# A fitted model's guesses

LiAg<sub>6</sub>Ge<sub>3</sub>Bi<sub>3</sub>Te<sub>11</sub> [C2/c, No. 15], Te<sub>Bi</sub> center by ML-DD-RSH-CAM (remark: further charges may be stable) => transition level ε(+1/0) measured from the VBM 0.28 eV
TlAgZn<sub>14</sub>S<sub>16</sub> [Imm2, No. 44], Sr<sub>Ag</sub> center by ML-r2SCAN+rVV10 with HSE06 band edges (remark: further charges may be stable) => transition level ε(+1/0) measured from the VBM 1.83 eV
BaIn<sub>2</sub>Se<sub>4</sub> [Fddd, no. 70], Dy substituting for In by ML-hybrid DFT (HSE06) (remark: further charges may be stable; 4f levels left out) => transition level ε(+1/0) measured from the VBM 0.25 eV
tristrontium tungstate [R-3, No. 148], C<sub>O</sub> center by ML-r2SCAN with HSE06 band edges (remark: further charges may be stable) => transition level ε(+1/0) measured from the VBM 3.22 eV
Ba5Ta4O15 [P-3m1], Mg on Ba's site by ML-DD-RSH-CAM (remark: further charges may be stable) => transition level ε(+1/0) measured from the VBM 1.54 eV
Sc<sub>5</sub>AsS<sub>6</sub> [P-1, No. 2], Sc<sub>S</sub> center by ML-hybrid DFT (HSE06) (remark: further charges may be stable) => transition level ε(+1/0) measured from the VBM 1.06 eV
LiCuCO<sub>3</sub> [P2<sub>1</sub>/c, No. 14], H<sub>i</sub> center by ML-r2SCAN with HSE06 band edges (remark: further charges may be stable) => transition level ε(+1/0) measured from the VBM 0.70 eV
Ta2Pd3Se8 [Pbam], W on Ta's site by ML-r2SCAN with HSE06 band edges (remark: further charges may be stable) => transition level ε(+1/0) measured from the VBM 0.98 eV
inverse perovskite Sr<sub>3</sub>GeO [Pnma, No. 62], V<sub>Ge</sub> center by ML-hybrid DFT (HSE06) (remark: further charges may be stable) => transition level ε(+1/0) measured from the VBM 0.69 eV
aluminum telluride [C2/m, No. 12], Al<sub>Te</sub> center by ML-hybrid DFT (HSE06) (remark: further charges may be stable) => transition level ε(+1/0) measured from the VBM 0.90 eV
Zn<sub>2</sub>AlPN<sub>4</sub> [I-4, No. 82], Ni<sub>Zn</sub> center by ML-hybrid DFT (HSE06) (remark: further charges may be stable) => transition level ε(+1/0) measured from the VBM 0.76 eV
Zn<sub>3</sub>Cd<sub>3</sub>Si<sub>2</sub>O<sub>10</sub> [P4/nmm, No. 129], N<sub>Si</sub> center by ML-hybrid DFT (HSE06) (remark: further charges may be stable) => transition level ε(+1/0) measured from the VBM 1.93 eV
Mg5TeO4 [I4/mmm], Te vacancy by ML-r2SCAN with HSE06 band edges (remark: further charges may be stable) => transition level ε(+1/0) measured from the VBM 1.65 eV
Na3AlCuF8 [Pmma], F vacancy by ML-DD-RSH-CAM (remark: further charges may be stable) => transition level ε(+1/0) measured from the VBM 6.35 eV
Mg3ZnO4 [P4/mmm], Ca on O's site by ML-hybrid DFT (HSE06) (remark: further charges may be stable) => transition level ε(+1/0) measured from the VBM 3.21 eV
scandium niobate [Pnc2, No. 30], Hf<sub>Nb</sub> center by ML-r2SCAN with HSE06 band edges (remark: further charges may be stable) => transition level ε(+1/0) measured from the VBM 0.62 eV